Rough figures, taken from calculations and perturbed at random

Task: estimate the approximate HSE06 result for the 1NN complex of C substituting for Si with C substituting for Si in β-Si3N4.
Answer: ε(+1/0) − E_V 0.75 eV

Task: estimate the approximate HSE06 result for the first-neighbour pair formed by a single Fe interstitial and Ge on the Si sublattice in silicon.
Answer: (+1/0) level measured from the valence band maximum 0.36 eV

Task: estimate the approximate HSE06 result for one La atom in place of a host Ca atom as a nearest neighbour of the F vacancy in fluorite CaF2.
Answer: -1/-2 level relative to the VBM 9.76 eV

Q: What does approximate HSE06 give for a Mg atom occupying a Si site next to P substituting for C in 4H-SiC?
A: The transition level above valence band (+2/+1) is -0.25 eV.

Q: What does approximate HSE06 give for a nearest-neighbor pair of Fe at a Ga site and substitutional B on the Ga sublattice in wurtzite GaN?
A: The transition level for +1/0 relative to the VBM is 0.19 eV.

Task: estimate the approximate HSE06 result for the 1NN complex of the F_i defect with the Sc-on-Hf substitution in monoclinic HfO2 (remark: Sc_Hf–F_i(0) can rearrange into a lower defect; the host may rearrange around Sc_Hf–F_i(0); the host may rearrange around Sc_Hf–F_i(-1); Sc_Hf–F_i can rearrange into a lower defect).
Answer: transition level above valence band (0/-1) 1.38 eV

Q: What does approximate HSE06 give for C in place of one La atom in hexagonal La2O3 (remark: C_La(-3) can rearrange into a lower defect; C_La can rearrange into a lower defect; the host may rearrange around C_La(-3))?
A: The energy of the +1/-3 transition above the valence band top is 3.94 eV.

Q: What does approximate HSE06 give for the nearest-neighbour pair of substitutional Ag on the Zn site and the Mg-on-Zn substitution in wurtzite ZnO in P63mc?
A: The transition level above valence band (0/-1) is 0.95 eV.

Task: estimate the approximate HSE06 result for Al on B's site next to B on N's site in h-BN (remark: Al_B–B_N(+3) may not be converged).
Answer: ε(+3/+2) referenced to the valence band edge 0.85 eV

Q: What does approximate HSE06 give for the Zr_Al-H_i complex in wurtzite AlN in P63mc?
A: The 0/-1 ionization level above the VBM is 5.67 eV.

Q: What does approximate HSE06 give for the Mg_Ti-Nb_Ti pair in rutile TiO2 (remark: sensitive to the host's soft mode; the host may rearrange around Mg_Ti–Nb_Ti(+1))?
A: The transition level above valence band (+1/-1) is 0.58 eV.

Task: estimate the approximate HSE06 result for a single Zr vacancy next to a single Cl atom replacing O in monoclinic ZrO2 (remark: Cl_O–v_Zr can rearrange into a lower defect).
Answer: -1/-3 ionization level above the VBM 2.37 eV

Task: estimate the approximate HSE06 result for the first-neighbour pair formed by Be occupying one Ga site and the Sn-on-Ga substitution in β-Ga2O3.
Answer: E(+1/0) − E_VBM 0.49 eV

Q: What does approximate HSE06 give for a nearest-neighbor pair of a missing Al atom and N at an O site in rhombohedral LaAlO3?
A: The +2/+1 ionization level above the VBM is 1.78 eV.

Q: What does approximate HSE06 give for Mg on Al's site next to Y on Al's site in alpha-Al2O3 in R-3c?
A: The transition level for +1/0 relative to the VBM is 0.69 eV.

Task: estimate the approximate HSE06 result for the Cl_S-F_S pair in bulk 2H-MoS2.
Answer: ε(0/-1) referenced to the valence band edge 1.51 eV

Q: What does approximate HSE06 give for a complex of carbon replacing a silicon atom and substitutional nitrogen on the oxygen sublattice in α-quartz SiO2?
A: The (0/-1) level measured from the valence band maximum is 4.24 eV.

Q: What does approximate HSE06 give for a complex of B replacing a Si atom and P replacing a Si atom in HfSiO4 in I41/amd?
A: The transition level above valence band (+1/0) is 0.68 eV.

Task: estimate the approximate HSE06 result for Al substituting for Si with Y on the Zr sublattice as its nearest neighbour in zircon-type ZrSiO4 (remark: the host may rearrange around Al_Si–Y_Zr(+1)).
Answer: transition level above valence band (+1/0) 0.45 eV

Q: What does approximate HSE06 give for substitutional Sr on the Hf sublattice paired with Ti replacing a Hf atom in HfZrO4 in Pc (an ordered alloy)?
A: The transition level for -3/-4 relative to the VBM is 5.36 eV.

Q: What does approximate HSE06 give for an Y_Ge substitution in quartz-type GeO2 (remark: Y_Ge can rearrange into a lower defect; the host may rearrange around Y_Ge(+1))?
A: The (+1/0) level measured from the valence band maximum is 1.47 eV.

Task: estimate the approximate HSE06 result for the O_i defect immediately neighbouring an interstitial O atom in bixbyite Y2O3 (remark: O_i–O_i(-4) is lower with its parts further apart).
Answer: thermodynamic charge transition level (-2/-4) from the valence band 2.7 eV

Q: What does approximate HSE06 give for a vacant N site beside O substituting for N in orthorhombic Si2N2O?
A: The transition level for +2/0 relative to the VBM is 2.41 eV.

Task: estimate the approximate HSE06 result for a nearest-neighbor pair of Se on the As site and As on the Ga site in zinc-blende GaAs (remark: at or just beyond a band edge in HSE06).
Answer: transition level above valence band (+1/-1) 1.57 eV

Task: estimate the approximate HSE06 result for the Ga monovacancy with the N_O substitutional defect as its nearest neighbour in crystalline InGaZnO4, with Ga and Zn ordered in rows (remark: the host may rearrange around N_O–v_Ga(+1); the host may rearrange around N_O–v_Ga(0)).
Answer: ε(+1/0) above the valence band maximum 2.2 eV

Q: What does approximate HSE06 give for the Se_P-Sn_In pair in zinc-blende InP?
A: The E(+1/0) − E_VBM is 0.85 eV.